Estimates from a network trained on simulations (not calculations):

Q: What does ML-r2SCAN with HSE06's shift give for amorphous Fe68Y19B7Ba6 oxynitride with 48% N (remark: a learned potential made the glass; this method failed a lab check)?
A: The estimated Tauc gap is 3.01 eV.

Q: What does ML-r2SCAN with HSE06's shift give for glassy Hf0.8Ge0.2O1.405N0.396 (remark: a learned potential made the glass; this method failed a lab check)?
A: The estimated Tauc gap is 3.94 eV.

Q: What does ML-r2SCAN with HSE06's shift give for amorphous Sn69Ga23W8 oxide (remark: a learned potential made the glass; this method failed a lab check)?
A: The estimated Tauc gap is 2.87 eV.

Task: estimate the ML-r2SCAN with HSE06's shift result for glassy Hf20Ge41Te21Se18 (remark: a learned potential made the glass; this method failed a lab check).
Answer: estimated Tauc gap 1.07 eV

Task: estimate the ML-r2SCAN with HSE06's shift result for glassy B0.64Zr0.21Ti0.1Y0.05O1.163N0.328 (remark: a learned potential made the glass; this method failed a lab check).
Answer: estimated Tauc gap 3.78 eV

Q: What does ML-r2SCAN with HSE06's shift give for glassy (ZrO2)0.795(Al2O3)0.102(B2O3)0.066(Li2O)0.036 (remark: a learned potential made the glass; this method failed a lab check)?
A: The estimated Tauc gap is 5.25 eV.

Q: What does ML-r2SCAN with HSE06's shift give for amorphous Si77W23 oxide (remark: a learned potential made the glass; this method failed a lab check)?
A: The estimated Tauc gap is 4.66 eV.

Task: estimate the ML-r2SCAN with HSE06's shift result for amorphous Ni46Ti36B18 oxynitride with 36% N (remark: a learned potential made the glass; this method failed a lab check).
Answer: estimated Tauc gap 3.15 eV

Task: estimate the ML-r2SCAN with HSE06's shift result for glassy Hf0.59Si0.33La0.08O1.425N0.356 (remark: a learned potential made the glass; this method failed a lab check).
Answer: estimated Tauc gap 4.38 eV

Q: What does ML-r2SCAN with HSE06's shift give for glassy (HfO2)0.75(Al2O3)0.2(Ta2O5)0.05 (remark: a learned potential made the glass; this method failed a lab check)?
A: The estimated Tauc gap is 5.23 eV.

Task: estimate the ML-r2SCAN with HSE06's shift result for glassy (SiO2)0.919(La2O3)0.081 (remark: a learned potential made the glass; this method failed a lab check).
Answer: estimated Tauc gap 6.61 eV

Q: What does ML-r2SCAN with HSE06's shift give for glassy (SnO2)0.667(MgO)0.222(Al2O3)0.111 (remark: a learned potential made the glass; this method failed a lab check)?
A: The estimated Tauc gap is 2.85 eV.

Q: What does ML-r2SCAN with HSE06's shift give for amorphous P65Si35 oxide (remark: a learned potential made the glass; this method failed a lab check)?
A: The estimated Tauc gap is 7.54 eV.

Task: estimate the ML-r2SCAN with HSE06's shift result for glassy (HfO2)0.92(BaO)0.08 (remark: a learned potential made the glass; this method failed a lab check).
Answer: estimated Tauc gap 5.50 eV

Task: estimate the ML-r2SCAN with HSE06's shift result for glassy W11Ge5Se84 (remark: a learned potential made the glass; this method failed a lab check).
Answer: estimated Tauc gap 1.49 eV

Task: estimate the ML-r2SCAN with HSE06's shift result for glassy (SiO2)0.702(Y2O3)0.17(ZrO2)0.129 (remark: a learned potential made the glass; this method failed a lab check).
Answer: estimated Tauc gap 5.92 eV

Q: What does ML-r2SCAN with HSE06's shift give for amorphous Ag61Hf26Ti8Bi5 oxide (remark: a learned potential made the glass; this method failed a lab check)?
A: The estimated Tauc gap is 2.83 eV.

Q: What does ML-r2SCAN with HSE06's shift give for amorphous Hf89Ti11 oxynitride with 50% N (remark: a learned potential made the glass; this method failed a lab check)?
A: The estimated Tauc gap is 3.06 eV.

Task: estimate the ML-r2SCAN with HSE06's shift result for glassy (B2O3)0.379(MgO)0.621 (remark: a learned potential made the glass; this method failed a lab check).
Answer: estimated Tauc gap 6.48 eV

Q: What does ML-r2SCAN with HSE06's shift give for glassy As12Sb21Se67 (remark: a learned potential made the glass; this method failed a lab check)?
A: The estimated Tauc gap is 1.32 eV.

Task: estimate the ML-r2SCAN with HSE06's shift result for amorphous As28Ge23Zr49 (remark: a learned potential made the glass; this method failed a lab check).
Answer: estimated Tauc gap 2.46 eV

Q: What does ML-r2SCAN with HSE06's shift give for glassy (HfO2)0.65(SiO2)0.22(ZrO2)0.13 (remark: a learned potential made the glass; this method failed a lab check)?
A: The estimated Tauc gap is 5.53 eV.

Q: What does ML-r2SCAN with HSE06's shift give for glassy Ag5Sn5As82S8 (remark: a learned potential made the glass; this method failed a lab check)?
A: The estimated Tauc gap is 0.52 eV.

Task: estimate the ML-r2SCAN with HSE06's shift result for glassy Ta46Mg21Ag16Se17 (remark: a learned potential made the glass; this method failed a lab check).
Answer: estimated Tauc gap 2.26 eV